Learned estimates of DFT results for known or invented materials (not calculations)

an ML model of an optimally tuned hybrid with spin-orbit coupling run on Y2GeTe4 [Fd-3m] finished: predicted energy band gap = 1.1 eV